The (111) surface of YNi12B6 [Cmc21] was studied in ML-DFT-r2SCAN, where its E_vac − E_F equals 4.42 eV.
Within ML-r²SCAN+rVV10, (BaO)0.82(SiO2)0.1(ZrO2)0.04(SrO)0.04 glass (remark: a learned potential made the glass) is found to have a mass per unit volume of 5.34 g cm⁻³.
Within ML-DFT-r2SCAN, Hf1 Mn3 P2 [P6/mmm] is found to have a predicted band-gap energy of 0.00 eV.
a film of Pd3B on SiGe (100) was studied in ML-r²SCAN with HSE06 band edges (remark: this method failed a lab check), where its barrier height Φ_Bn equals 0.74 eV.
Within ML-r²SCAN+rVV10, amorphous Hf50In50 oxide (remark: a learned potential made the glass) is found to have an elastic modulus (E) of 124 GPa.
Within ML-r²SCAN+rVV10 with HSE06 band edges, Ge on Te's site in ZnTe [P63mc] (remark: further charges may be stable) is found to have a trap level E_t − E_v (0/-) of 0.60 eV.
Fm-3m BaO (100) grown on P6_3/mmc AgGaS2 (10-10) was studied in ML-r²SCAN+rVV10 with HSE06 band edges, where its E_v(BaO) - E_v(AgGaS2) equals 1.06 eV.
Within ML-r²SCAN+rVV10, Cmcm AgCuS (010)/F-43m CdTe (110) (remark: this method failed a lab check) is found to have a W_sep of 0.42 J/m2.
Within ML-r²SCAN with HSE06 band edges, a film of Zr3Ir on Si (100), with segregated Se (remark: this method failed a lab check) is found to have a barrier height Φ_Bn of 0.25 eV.
Si0.34375Ge0.65625/Si0.9375Sn0.0625, coherently strained to (001)-oriented Si0.25Ge0.75 was studied in ML-HSE06 + SOC (remark: this method failed a lab check), where its E_c(Si0.9375Sn0.0625) - E_c(Si0.34375Ge0.65625) equals -0.47 eV.
Within ML-r²SCAN+rVV10, the (100) face of Bi2 La4 Mg3 Te12 [P2_1/c] (from the bulk band edges) is found to have an ionization potential of 5.00 eV.
P-43n Ag3PO4 (110)/P6_3/mmc Be (10-10) was studied in ML-r²SCAN+rVV10 (remark: this method failed a lab check), where its W_sep equals 2.47 J/m2.
Ga on Al's site in LaAlO3 [R-3c] (in the growth that favours it most) was studied in ML-r²SCAN with HSE06 band edges (remark: further charges may be stable), where its formation energy (E_F = E_g/2) equals 0.14 eV.
Cd1 Cu3 O12 Si4 [Im-3] was studied in ML-r²SCAN, quasi-harmonic to first order, where its mean linear thermal expansion coefficient at 300 K from r2SCAN equals 7.5 ×10⁻⁶ K⁻¹.
Fm-3m LiF (100) grown on I-4 ZnAl2Te4 (100) was studied in ML-r²SCAN+rVV10 with HSE06 band edges, where its E_v(LiF) - E_v(ZnAl2Te4) equals -3.11 eV.
Within ML-r²SCAN+rVV10, Al2 Te5 Zn2 [C2] is found to have a ΔE_f of -0.53 eV atom⁻¹.
Ca3 O9 Y4 [R32] was studied in ML-DFT-HSE06, where its ε_∞ equals 3.44.
Ba in dilute solid solution in tin [I4_1/amd] was studied in ML-DFT-r2SCAN, where its impurity solution energy relative to its pure element equals -1.16 eV.
Bi2 Cu1 F12 [P-1] was studied in ML-r²SCAN+rVV10 (remark: without LO-TO splitting), where its highest optical phonon frequency at Γ equals 611 cm-1.
Within ML-DFT-HSE06, O12 Sb6 Tc1 [R-3] is found to have a predicted band-gap energy of 2.24 eV.
La3FeO6Cl3 [P63/m] was studied in ML-r²SCAN+rVV10, where its shear modulus μ equals 41.1 GPa.
The N(O) defect in La3 O6 Y1 [R-3] was studied in ML-r²SCAN with HSE06 band edges (remark: further charges may be stable), where its trap level E_t − E_v (0/-) equals 2.27 eV.
amorphous Si0.6Sc0.4O1.8 on GaN was studied in ML-r²SCAN with hybrid band edges (remark: a learned potential made the glass; this method failed a lab check), where its conduction band offset (CBO, Si0.6Sc0.4O1.8 minus GaN) equals 3.26 eV.
Within ML-r²SCAN+rVV10, Ba2CaAl2As4 [C2/m] is found to have a ΔE_f of -1.16 eV atom⁻¹.